Crystal & Space group & Theory & Plasma frequency [eV] \\
\hline
orthorhombic AcDyPbPd2 & Pnnm, no. 58 & ML-DFT (r2SCAN) & 3.06 \\